According to ML-r2SCAN meta-GGA, Ac$_2$KInS$_5$ (Cmc2$_1$) has a hole eff. mass of 1.56 m_e.
At the ML-r²SCAN+rVV10 level, Na3LiSr2AsSb2 (Amm2) shows a hole eff. mass of 0.62 m_e.
At the ML-r²SCAN+rVV10 level, Zn$_3$AuSO$_2$ (Cm) shows a hole eff. mass of 0.66 m_e.
According to ML-r²SCAN+U, V$_6$Cd$_3$Cu$_4$Sb$_3$O$_{26}$ (P1) has a hole eff. mass of 10.9 m_e.
At the ML-r²SCAN+rVV10 level, MnInHfTe$_3$ (P2$_1$/m) shows a hole eff. mass of 0.60 m_e.
At the ML-r2SCAN meta-GGA level, SrCa$_2$CuCl$_8$ (P$\bar{1}$) shows a hole eff. mass of 10.2 m_e.
According to ML-r²SCAN+rVV10, tetragonal MoTiO4F2 (I-42m) has a hole eff. mass of 2.22 m_e.
According to ML-r²SCAN+rVV10, C$_{12}$H$_8$O$_{10}$P$_2$W$_2$ (C2) has a hole eff. mass of 12.0 m_e.
At the ML-r²SCAN+rVV10 level, K2LiAlP2 (Ibam) shows a hole eff. mass of 1.22 m_e.
At the ML-r2SCAN meta-GGA level, SrHf(AsO$_4$)$_2$ (P$\bar{3}$m1) shows a hole eff. mass of 3.6 m_e.
According to ML-r2SCAN meta-GGA, anticotunnite Cs$_2$Se has a hole eff. mass of 2.44 m_e.
According to ML-r2SCAN meta-GGA, TiThN3H (P3m1) has a hole eff. mass of 0.98 m_e.
At the ML-r²SCAN+rVV10 level, MoHI$_2$ (Cm) shows a hole eff. mass of 2.18 m_e.
According to ML-r²SCAN+U, Rb9Mn4Bi3O19 (R3m) has a hole eff. mass of 13.8 m_e.
According to ML-r2SCAN meta-GGA, Ca3La3N5 (P-1) has a hole eff. mass of 1.46 m_e.
According to ML-r²SCAN+rVV10, NaBr·2H$_2$O (P2$_1$/c) has a hole eff. mass of 8.6 m_e.